amorphous As13Se38Te49 / ML-r2SCAN+rVV10 (remark: a learned potential made the glass) / formation energy 0.08 eV/atom
Ca4AcGa2Ir2Pt2 (space group P-3), (02-21) surface / ML-r2SCAN+rVV10 / work function 3.02 eV
C16H22N8NiO10 (space group P-1) / ML-r2SCAN+rVV10 / hole mass 12.1 m_e
Ba4P2O (space group P21/c), temperature: 300 K / ML-DFT (r2SCAN) / isotopically pure lattice thermal conductivity 0.78 W/(m K)
Cs2Pd(IO3)6 (space group R-3) / ML-DFT (r2SCAN) / electron effective mass 13.6 electron masses
rhombohedral MgCO3(10-14) on top of tetragonal SnO2(100), coincidence cell 2 / ML-r2SCAN+rVV10 with HSE06 band edges / valence offset (film less substrate) -0.06 eV
NiSnP2O8 (space group P21/m) / ML-r2SCAN+U / bulk modulus 65 GPa
melt-quenched amorphous Si-Ta-Mg-Sr-O-N (cation ratio Si:Ta:Mg:Sr = 40:26:21:13, N/(N+O) = 0.4) / an ML model of a learned potential / density 4.82 g/cm³